ML-r2SCAN with HSE06 band edges predicts that N on S's site in CdGa4As4S (R3m) (in the growth that favours it most) (remark: further charges may be stable) has a defect formation energy ΔHD,q (q = -1, EF = EV) of 1.97 eV.

ML-r2SCAN+rVV10 with HSE06 band edges gives F incorporated on the Te sublattice (FTe) in MgBe4Te5 (I-4m2) (in the growth that favours it most) (remark: further charges may be stable) a defect formation energy ΔHD,q (q = -1, EF = EV) of 4.23 eV.